ML-r2SCAN gives intermetallic CeTi$_{2}$Mg$_{4}$ (space group I4/mmm) a Poisson ratio of 0.256.